Machine-learning estimates for possibly hypothetical materials.

| Crystal | Symmetry | System | Functional | Remark | Result |
|---|---|---|---|---|---|
| crystalline Nb₃Pt/a-HfO₂ | - | - | ML-DFT-r2SCAN | a learned potential made the glass; this method failed a lab check | eWF 3.91 eV |
| tetragonal CaSeO₄ | I4₁/a | - | ML-r2SCAN0 | - | formation enthalpy -1.83 eV per atom |
| rhombohedral Sr₆DyGa(TbO₃)₆ | R-3 | (11-20) surface plane | ML-DFT-r2SCAN | 4f levels left out | ionization potential (IP) 3.97 eV |
| triclinic NiZnAl₄ | P1 | - | ML-DFT-r2SCAN | - | bulk elastic modulus 105 GPa |
| hexagonal InTa₃N₂ | P6₃/mmc | neutral vacant nitrogen site (Va_N), N-rich limit | ML-DFT-r2SCAN | - | formation energy E_f 2.41 eV |
| NaTaO₃/La₀.₅Bi₀.₅LuO₃ heterojunction, strained to SrTiO₃ (001) | - | - | an ML model of a dielectric-dependent hybrid+SOC | this method failed a lab check | conduction-band edge of La₀.₅Bi₀.₅LuO₃ above that of NaTaO₃ 0.67 eV |
| triclinic Fr₂SrLuAgTe₃S₃ | P-1 | - | ML-DFT-HSE06 | - | estimated band gap 1.13 eV |
| a-Ge₀.₆Ti₀.₄O₂ in contact with GaN | - | - | ML-r2SCAN with hybrid band edges | a learned potential made the glass; this method failed a lab check | conduction-band edge of Ge₀.₆Ti₀.₄O₂ above that of GaN 1.31 eV |
| orthorhombic Ti₂MnAl | Cmcm | (001) surface plane | an ML model of the study of adsorption in HSE06 (starting from r2SCAN's structures) | - | ΔE_ads(CO) at the HSE06 level -2.82 eV |
| NaTc3Sb2 | C2/m | Na and Sb on each other's sites, charge: 0 | ML-DFT-r2SCAN | - | formation energy of a pair of neighbouring anti-site defects 1.69 eV |
| a-Se₀.₈₉Ga₀.₀₆Si₀.₀₅ | - | - | ML-r2SCAN+D3 | a learned potential made the glass | formation energy per atom -0.07 eV per atom |
| amorphous Si72Y21Al7 oxynitride with 19% N | - | - | ML-r2SCAN with HSE06's shift | a learned potential made the glass; this method failed a lab check | estimated Tauc band gap 5.41 eV |
| orthorhombic TiSi | Pnma | - | ML-DFT-r2SCAN | - | bulk resistivity at room temperature 20.4 μΩ cm |
| monoclinic Ni(BF₄)F | C2/c | - | ML-DFT-HSE06 | - | high-frequency dielectric constant ε_∞ 1.98 |
| tetragonal TlGaP₂S₆ | P-4m2 | - | ML-DFT-r2SCAN | - | estimated band gap 2.50 eV |
| trigonal Na₃Ni₄AgP₄ | P-31m | - | ML-DFT-r2SCAN | - | formation enthalpy -0.47 eV per atom |